- non-crystalline Se₅₇Ga₂₆Ge₁₇: ML-r2SCAN+rVV10 (remark: a learned potential made the glass) energy of formation ΔE_f -0.43 eV atom⁻¹
- Hf₃TiSi₄O₁₆ (No. 115): ML-hybrid DFT (HSE06) predicted band gap E_g 4.47 eV
- non-crystalline H₄₂Si₅₈ (2.156 g/cm3): ML-DFT (r2SCAN) (remark: a learned potential made the glass) static relative permittivity ε_r 12.3
- amorphous Zr89Al11 oxynitride with 5% N: ML-r2SCAN+rVV10 (remark: a learned potential made the glass) energy of formation ΔE_f -3.50 eV atom⁻¹
- Ge₁₂H₂₂O₆Zn (No. 2): ML-r2SCAN+rVV10 m_h* 3.19 m0
- Sr₃Ga₂Ge₂SeO₉ (No. 4): ML-DFT (r2SCAN) high-frequency dielectric constant ε_∞ 3.30
- a-HfO₂ covered by Nb₃Ir, interfacial oxygen 4.5 nm⁻²: ML-DFT (r2SCAN) (remark: a learned potential made the glass; this method failed a lab check) effective work function of the metal on the dielectric 4.10 eV
- TaNi₃ on an AlSb(110) substrate: ML-DFT (r2SCAN) interfacial energy 0.74 J/m^2
- BaLaAlTiO₆ (No. 99), hydrogen interstitial: an ML model of the study of a defect (r2SCAN, against HSE06's band edges) (remark: further charges may be stable) defect formation enthalpy at mid-gap E_F under the growth conditions most favourable to the defect 0.93 eV
- Ba₇Ca₂ (No. 189): ML-DFT (r2SCAN) enthalpy of formation 0.01 eV atom⁻¹
- LaCuSe₂ (No. 14), selenium vacancy: ML-DD-RSH-CAM (remark: further charges may be stable) (0/-) level relative to the valence band maximum 1.74 eV
- Ga7AlSb8 (F-43m): ML-DFT (r2SCAN) ion-clamped dielectric constant (r²SCAN) 14.5
- ThTiSi (No. 139), (103) surface: ML-DFT (r2SCAN) WF 3.55 eV
- ScHf₄Nb (No. 65): ML-DFT (r2SCAN) plasma frequency ω_p 3.74 eV
- amorphous As27Sb13Se53Ga7: ML-hybrid DFT (HSE06) (remark: a learned potential made the glass) predicted band gap E_g excluding band-tail states 2.02 eV
- PbSnₓTi₁₋ₓO₃ (x = 0.5)–PbTiO₃ heterointerface on a (001) SrTiO₃ substrate: an ML model of a dielectric-dependent hybrid with spin–orbit coupling (remark: this method failed a lab check) VBM of the first layer relative to the second layer -0.26 eV
- PaON (P21/c), O migration by the vacancy mechanism, charge: -2, path: the easiest: ML-HSE06 on a learned potential's paths activation energy for migration 0.91 eV
- NdCoSi₂ (No. 11): ML-DFT (r2SCAN) intrinsic resistivity at 300 K 33.4 uOhm cm
- film of AlSb(110) on BP(110): ML-r2SCAN+rVV10 with HSE06 band edges VBM of the film relative to the substrate 0.01 eV
- Zn₀.₆₂₅Mg₀.₃₇₅S₀.₃₇₅Se₀.₆₂₅–InSb heterointerface on a (110) Ge substrate: ML-HSE06 with spin–orbit coupling (remark: this method failed a lab check) VBM of the first layer relative to the second layer -2.49 eV
- MgAl₂N₂ (No. 194): ML-hybrid DFT (HSE06) high-frequency dielectric constant ε_∞ 6.00
- Zr₃CdSb₄Os₂Pd₂ (No. 122), (211) surface: ML-BEEF-vdW, on RPBE's structures E_ads(H) from BEEF-vdW -0.67 eV
- RaZnOS (No. 63): ML-hybrid DFT (HSE06) high-frequency dielectric constant ε_∞ 4.65
- AlGeBO₅ (No. 58): ML-DFT (r2SCAN) predicted band gap E_g 4.49 eV
- C₈H₁₀Br₂CdN₆O₂ (No. 2): ML-hybrid DFT (HSE06) predicted band gap E_g 4.03 eV
- Ta2NbO6 (P42/mnm), neutral O vacancy, O-rich: ML-DFT (r2SCAN) defect formation enthalpy ΔH_f 6.17 eV
- La₃Mg₄In₄ (No. 71): ML-DFT (r2SCAN) plasma frequency ω_p 2.40 eV
- CoRhIrMg2 (I4mm), (105) surface: ML-RPBE energy of nitrogen adsorption with the revised Perdew–Burke–Ernzerhof (RPBE) functional -0.58 eV
- Bi₁₄Mo₅O₃₆ (No. 5), hydrogen interstitial: ML-r2SCAN with HSE06 band edges (remark: further charges may be stable) (+/0) level relative to the valence band maximum 2.76 eV
- Y₃SiN (No. 63), neutral nitrogen vacancy, nitrogen-rich environment: ML-DFT (r2SCAN) defect formation enthalpy ΔH_f 4.14 eV
- Pd₅Cu₂Sn (No. 123): ML-DFT (r2SCAN) bulk modulus B 169 GPa
- Eu₉Si₃Pb₂O₂₂ (No. 36), (130) surface: ML-DFT (r2SCAN) surface energy per unit area 0.91 J/m^2